1. In$_{6}$Si$_{2}$Sn$_{4}$Rh$_{3}$ [#12]: ML-r2SCAN meta-GGA ε″ (interband, 2 eV) 29.5
2. Ti$_{3}$Y$_{5}$N$_{8}$ [#166]: ML-r2SCAN meta-GGA ε″ (interband, 2 eV) 1.87
3. Ba5Ga4Zn [P4/mmm]: ML-r2SCAN meta-GGA ε″ (interband, 2 eV) 12.8
4. La2SeAu2 [R-3m]: ML-r2SCAN+rVV10 ε″ (interband, 2 eV) 5.81
5. Ta$_{2}$Eu [#227]: ML-r2SCAN meta-GGA ε″ (interband, 2 eV) 22.3
6. Ba$_{2}$Mg$_{4}$Al$_{3}$Te$_{4}$Au$_{3}$ [#194]: ML-r2SCAN+rVV10 ε″ (interband, 2 eV) 7.3
7. Bi$_{2}$Pd$_{2}$ZrLa [#107]: ML-r2SCAN meta-GGA ε″ (interband, 2 eV) 18.3
8. Rh$_{2}$Sr$_{2}$Sb [#15]: ML-r2SCAN meta-GGA ε″ (interband, 2 eV) 17.0
9. In$_{2}$Y$_{3}$Sr [#26]: ML-r2SCAN meta-GGA ε″ (interband, 2 eV) 16.3
10. RhNb$_{2}$Se$_{6}$ [#12]: ML-r2SCAN+rVV10 ε″ (interband, 2 eV) 9.3
11. Zr$_{13}$Si$_{2}$Sb$_{4}$P [#146]: ML-r2SCAN meta-GGA ε″ (interband, 2 eV) 19.7
12. Zn2FeIrGe2 [Ibam]: ML-r2SCAN meta-GGA ε″ (interband, 2 eV) 21.3
13. Sm$_{5}$Ge$_{3}$Ti [#193]: ML-r2SCAN meta-GGA ε″ (interband, 2 eV) 17.5
14. BaCa$_{3}$Si$_{2}$RhN$_{4}$ [#35]: ML-r2SCAN meta-GGA ε″ (interband, 2 eV) 3.49
15. Eu5Ge3C [P63/mcm]: ML-r2SCAN meta-GGA ε″ (interband, 2 eV) 12.1
16. Ta5V3 [Cmmm]: ML-r2SCAN meta-GGA ε″ (interband, 2 eV) 17.9
17. SrOsN3 [P2/m]: ML-r2SCAN meta-GGA ε″ (interband, 2 eV) 11.2
18. Te$_{2}$IrAu$_{6}$ [#12]: ML-r2SCAN meta-GGA ε″ (interband, 2 eV) 21.0
19. Ag$_{6}$YGe$_{6}$ [#71]: ML-r2SCAN meta-GGA ε″ (interband, 2 eV) 22.9
20. Pd$_{3}$InAlMgCa$_{6}$ [#139]: ML-r2SCAN meta-GGA ε″ (interband, 2 eV) 6.7
21. Fe$_{2}$Zn$_{3}$Ni$_{3}$ [#47]: ML-r2SCAN meta-GGA ε″ (interband, 2 eV) 18.5
22. PtMo$_{2}$CuHf$_{12}$ [#139]: ML-r2SCAN meta-GGA ε″ (interband, 2 eV) 21.1
23. CuRu$_{3}$Sc$_{2}$ [#166]: ML-r2SCAN meta-GGA ε″ (interband, 2 eV) 30.9
24. Zn$_{2}$Al$_{3}$Sc [#63]: ML-r2SCAN meta-GGA ε″ (interband, 2 eV) 34.7
25. PtNiGe$_{2}$ [#26]: ML-r2SCAN meta-GGA ε″ (interband, 2 eV) 22.9
26. Zn$_{4}$Ni$_{5}$W [#123]: ML-r2SCAN meta-GGA ε″ (interband, 2 eV) 16.9
27. ScSiIn4 [Cmcm]: ML-r2SCAN meta-GGA ε″ (interband, 2 eV) 30.2
28. Y4Sb2N2S [C2/m]: ML-r2SCAN+rVV10 ε″ (interband, 2 eV) 4.52
29. Sr2SbAu3Al4 [P-4m2]: ML-r2SCAN meta-GGA ε″ (interband, 2 eV) 15.1
30. ZnAu$_{2}$Ag$_{2}$Cu [#26]: ML-r2SCAN meta-GGA ε″ (interband, 2 eV) 4.69
31. Sc$_{5}$CP$_{4}$ [#87]: ML-r2SCAN meta-GGA ε″ (interband, 2 eV) 10.8
32. Nb$_{2}$Ag$_{3}$Ca [#12]: ML-r2SCAN meta-GGA ε″ (interband, 2 eV) 20.1